Crystal; Symmetry; System; Theory; Result
AuIn3Ge6; R-3m; -; ML-r2SCAN meta-GGA; reflectivity (650 nm) 60.3 %
Sr4Y6O13; Iba2; -; ML-r2SCAN meta-GGA; energy distance from the lowest conduction band to the next 0.72 eV
VLi2HO2; P-3m1; -; ML-r2SCAN meta-GGA; saturation magnetic polarisation Js 0.001 T
CaPdF6; R-3; at 300 K; ML-r2SCAN+U; wave-like tunneling share of κL in percent 18.4
RbBr; Pm-3m; -; ML-r2SCAN shifted to the HSE06 gap; photon energy hν at the 1 per micron onset of direct absorption 5.62 eV
Al2Ca3Mg; C2/m; -; ML-r2SCAN+rVV10; interband contribution to ε2 at 1 eV 34.5
V2AuAgS4; P-3m1; -; ML-r2SCAN meta-GGA; volume-normalized absorption cross section of a small nanosphere in water (700–1350 nm) 4.62 μm²/μm³
Mg4KSb2As; P4/mmm; -; ML-r2SCAN+rVV10; energy distance from the lowest conduction band to the next 0.44 eV